Sr$_{2}$Al$_{2}$SiO$_{7}$ in P2$_{1}$ by ML-HSE06 -> predicted band gap 6.05 eV
HfO$_{2}$–In$_{2}$O$_{3}$ glass (69.3 mol% HfO$_{2}$, 30.7 mol% In$_{2}$O$_{3}$) by ML-r2SCAN+rVV10 (remark: a learned potential made the glass) -> modulus of elasticity 126 GPa
I4/mmm CsAuCl3(001) on P4/nmm NdSF(001) by ML-r2SCAN+rVV10 with HSE06 band edges (remark: 4f levels left out) -> valence-band offset (CsAuCl$_{3}$ minus NdSF) 0.95 eV
YNiSi in I41md by ML-PBEsol -> shear modulus μ 46.2 GPa
Si$_{39}$P$_{39}$C$_{9}$H$_{13}$ glass (at.%, ρ = 2.983 g/cm³) by ML-r2SCAN+rVV10 (remark: a learned potential made the glass) -> modulus of elasticity 171 GPa
Na$_{5}$Fe$_{6}$O$_{12}$ in P-1, Na_Fe–Fe_Na double antisite, charge: 0 by ML-r2SCAN+U -> energy required to interchange two atoms on nearby lattice sites 1.11 eV
CaMgGeO4 in Pnma by ML-r2SCAN -> average lattice thermal conductivity κ$_{L}$ at 300 K without isotope scattering (Boltzmann transport equation, r2SCAN) 7.0 W m-1 K-1
Ru(10-10)/ML GeS junction by ML-r2SCAN+rVV10 -> unrelaxed interfacial cleavage energy 3.76 J m⁻²